ML estimates for known or invented materials (not simulated directly).

When 1L GaS supported on Cu(100) is calculated with ML-r2SCAN+rVV10 with HSE06 band edges (remark: this method failed a lab check), the n-type barrier height is 0.59 eV.
We ran ML-r2SCAN+U on LiMn2AsO6 [R3] and found that its conduction-band effective mass is 2.46 m_0.
We ran ML-DFT (r2SCAN) on a-Nb0.35Te0.31Ta0.19Ti0.15O2.27 (remark: a learned potential made the glass) and found that its dielectric constant κ (static) is 23.8.
When the LaScO3/NaSbO3 heterojunction (substrate: SrSnO3(001)) is calculated with an ML model of a dielectric-dependent hybrid+SOC (remark: this method failed a lab check), the hole barrier from LaScO3 into NaSbO3 is 0.46 eV.
We ran ML-r2SCAN+rVV10 with HSE06 band edges on a Cu(111) contact to AlSb(110), lattice match 2 (remark: this method failed a lab check) and found that its n-type barrier height is 0.85 eV.
We ran ML-DFT (r2SCAN) on a-B0.68N0.32 (ρ = 3.486 g/cm³) (remark: a learned potential made the glass) and found that its dielectric constant κ (static) is 12.0.
When a-Ti0.9Sc0.1O1.95 on top of InSb is calculated with ML-r2SCAN with hybrid band edges (remark: a learned potential made the glass; this method failed a lab check), the conduction-edge offset (Ti0.9Sc0.1O1.95 relative to InSb) is 1.77 eV.
We ran ML-DFT (r2SCAN) on Zr3Pt [Pm-3m] and found that its electron-phonon resistivity at 300 K is 45.6 μΩ cm.
When a-HfO2 with an Al3Ru metal gate, with 2 O/nm² at the interface is calculated with ML-DFT (r2SCAN) (remark: a learned potential made the glass; this method failed a lab check), the metal gate effective work function is 3.60 eV.
We ran ML-DFT (r2SCAN) on the Zr3P2(010) surface [Pnma] and found that its work function φ is 3.90 eV.
We ran ML-DFT (r2SCAN) on Cs3Eu4MgIr8O32 [P1] and found that its estimated energy band gap is 0.00 eV.
When the Ba2ZnNbO6(111) surface [Fm-3m] is calculated with ML-DFT (r2SCAN), the work function φ is 4.66 eV.
We ran ML-r2SCAN+rVV10 on the LaPO4(001)–TiN(001) interface (remark: this method failed a lab check) and found that its work of separation (WoS) is 0.82 J/m^2.
We ran ML-r2SCAN with HSE06 band edges on Sr vacancy in Sr2PdTiO6 [R-3] (remark: further charges may be stable) and found that its (-/0) defect level above the top of the valence band is 0.34 eV.
We ran ML-HSE06+SOC on the Zn0.25Mg0.75S0.8125Se0.1875/Al0.125Ga0.875As0.25P0.5Sb0.25 heterojunction (substrate: GaAs(001)) (remark: this method failed a lab check) and found that its electron barrier from Zn0.25Mg0.75S0.8125Se0.1875 into Al0.125Ga0.875As0.25P0.5Sb0.25 is -0.03 eV.
We ran ML-DFT (r2SCAN) on NaY(SO4)2 [Pmm2] and found that its formation energy per atom is -2.23 eV atom⁻¹.